1. Ti3O(10-10) [P-31c]/lutetium pyrosilicate (010) [C2/m] Schottky contact: ML-r²SCAN+rVV10 with HSE06 band edges (remark: this method failed a lab check) φ_Bn 1.65 eV
2. TlAg47S24 in Amm2, neutral silver vacancy, at the Ag-rich extreme: ML-r²SCAN+rVV10 formation energy E_f 0.29 eV
3. rubidium hydride (110) [Fm-3m] grown on cesium fluoride (100) [Fm-3m], coincidence cell 2: ML-r²SCAN+rVV10 (remark: this method failed a lab check) work of separation W_sep 0.30 J/m2
4. Ag(001) on KMgF3(110) (cubic perovskite structure): ML-r²SCAN+rVV10 with HSE06 band edges φ_Bn 3.33 eV
5. F3Sc8Ga in P422, (110) facet: ML-DFT (r2SCAN) electron work function 3.12 eV
6. MgHg2S3 in Cmc21, hydrogen interstitial: ML-hybrid DFT (HSE06) (remark: further charges may be stable) (0/+) donor level above the valence band 1.74 eV
7. ZnInPTe in P3m1: ML-r²SCAN+rVV10 K_0 59 GPa
8. ScNiGa2/silicon(110), with segregated Ba: ML-r²SCAN with HSE06 band edges (remark: this method failed a lab check) φ_Bn 0.35 eV
9. Sn2SeS3 in R-3m: ML-r²SCAN+rVV10 K_0 35.8 GPa
10. TaNi3 in Cmcm, (010) surface: ML-DFT (r2SCAN) electron work function 4.78 eV
11. Mg2CoIn in Cmcm: ML-DFT (r2SCAN) K_0 58 GPa
12. CaGe(PO4)2 in I212121: ML-DFT (r2SCAN) electronic part of the relative permittivity (ε_el) 2.82
13. crystalline Zr3WN4 deposited on a-Al2O3: ML-DFT (r2SCAN) (remark: a learned potential made the glass) unrelaxed work of adhesion 1.18 J/m2
14. a-Al20.6Ge11.6P4O63.9: ML-r²SCAN+rVV10 (remark: a learned potential made the glass) dens. 3.47 g/cm3
15. Sr(N3)F in P63/mmc: ML-hybrid DFT (HSE06) electronic part of the relative permittivity (ε_el) 2.50
16. Dy3GeSe2 in Immm: ML-r²SCAN+rVV10 unscreened plasma frequency 4.15 eV
17. Pd3Ir in Pmmn: ML-DFT (r2SCAN) mean linear CTE at 300 K 10.6 10⁻⁶/K
18. ordered Na0.5K0.5Cl in R-3m: ML-hybrid DFT (HSE06) estimated energy band gap 6.56 eV
19. Sc4CuC2S in P-3m1: ML-DFT (r2SCAN) heat of formation -0.91 eV per atom
20. H in Ag at 700 K: ML-DFT (r2SCAN) free energy change per solute atom on segregation from the bulk to grain boundaries 0.01 eV
21. AuLa on amorphous HfO2 with 4.5 O/nm² between them: ML-DFT (r2SCAN) (remark: a learned potential made the glass; this method failed a lab check) effective work function 3.56 eV
22. La21Lu7S40 in P21212: ML-DFT (r2SCAN) shear modulus G 36.5 GPa
23. Bi6MoPt3W2 in P4/mmm: ML-DFT (r2SCAN) estimated energy band gap 0.00 eV
24. carbon(0001) [P63/mmc]/thallium(I) oxide (0001) [R-3m] Schottky contact: ML-r²SCAN+rVV10 with HSE06 band edges (remark: this method failed a lab check) φ_Bn 0.18 eV